Surrogate-model predictions

formula & system & functional & remark & transition level above valence band (0/-1) [eV] \\
\hline
rhombohedral AlLaO$_3$ & sodium–hydrogen complex (Na$_\text{Al}$–H$_\text{i}$) & estimated DFT-HSE06 & shallow levels aren't counted & 0.84 \\